Rough figures, taken from calculations and perturbed at random

Calculations on C occupying one Al site paired with a single Al vacancy at nearest-neighbour distance in α-Al2O3 with approximate HSE06 (remark: C_Al–v_Al(-4) may not be converged; C_Al–v_Al(-5) may not be converged) yield a -4/-5 ionization level above the VBM of 6.92 eV.
Calculations on As on Si's site next to vanadium (V, which isn't a vacancy) on Si's site in 4H-SiC (P63mc) with approximate hybrid DFT (HSE06) yield an E(2+/+) - E_VBM of -0.03 eV.